README: all listed values are machine-learned estimates of what the stated method would give and should not be cited as calculations or measurements. Some random noise has been added.

If estimated HSE06 is used for interstitial Cr with Te substituting for Ge as its nearest neighbour in germanium, the resulting neutral-pair binding energy is about 1.0 eV.
The value we adopt for the estimated r2SCAN+rVV10 work of separation (relaxed, with the impurity staying on whichever surface gives the lower energy) of C-ended ζ-Fe2N-type W2C(110) coated with In(101), with F impurities at 8.8e14 cm⁻² at the boundary (remark: this method has passed no lab check, and failed one on pairs that react) is 1.15 J/m2.
According to estimated r2SCAN, the minimum segregation energy (interface minus semiconductor interior, at the most favourable site) for the Nb/Ge(111) interface with an interstitial Pd atom (remark: an idealized interface) equals -2.6 eV.
The estimated HSE06 functional places the neutral-pair binding energy (positive when the pair is more stable than its separate neutral parts) for N at a site normally held by S immediately neighbouring substitutional Sn on the Mo site in monolayer MoS2 at 0.75 eV.
With estimated HSE06, the pair binding energy for C occupying one O site next to Na at a site normally held by La in rhombohedral LaAlO3 (remark: all defects neutral) is 0.2 eV.
In estimated r2SCAN, the dopant segregation energy (best interface site relative to the semiconductor interior, negative if the interface is preferred) associated with substitutional Sb on the Si site placed at the NiZn (relaxed from COD 1538139)-on-Si(001) interface (remark: an idealized interface) is about -0.60 eV.
With exchange and correlation described by estimated HSE06, the neutral-pair binding energy (positive when the pair is more stable than its separate neutral parts) for a pair of adjacent defects in GaAs comprising one Hf atom in an interstitial position and the Se-on-As substitution is 0.1 eV.
Estimated r2SCAN | Be on a host lattice site at the amorphous Lu0.8Nb0.2O1.7/Ge(001) interface (remark: an idealized interface; a learned potential made the glass) | bulk-to-interface transfer energy (dopant energy at the best interface site minus that in the semiconductor) | -1.9 eV
Checked the estimated HSE06 neutral-pair binding energy for the nearest-neighbour configuration of one Ca atom in place of a host Si atom and the Br-on-Ge substitution in SiGe, ordered as zinc blende (the real alloy is random) and got about 3.5 eV.
At the estimated HSE06 level, the association energy (energy released on pairing, with all species neutral) for the Mo_i defect in the first coordination shell of Be substituting for Ge in Ge (Fd-3m) is 2.0 eV.
For interstitial Cu and the N_i defect on neighbouring sites in In2O3, the estimated HSE06 pair binding strength (energy by which the neutral pair lies below its separate neutral constituents) is 1.68 eV.
Method: estimated HSE06; property: neutral binding energy (referenced to the two isolated neutral defects, positive if pairing is favoured); structure: Be on the Si sublattice next to the B_i defect in Si2N2O (Cmc21); value: 7.5 eV.
Estimated HSE06 | Cu on the Si sublattice paired with As at a site normally held by Si at nearest-neighbour distance in SiGe, ordered as zinc blende (the real alloy is random) | binding energy (neutral pair relative to its separate neutral parts, positive if bound) | 1.28 eV
The estimated HSE06 prediction for the association energy (energy released on pairing, with all species neutral) of Sr occupying one Sn site in the first coordination shell of an interstitial W atom in rutile SnO2 is 4.7 eV.
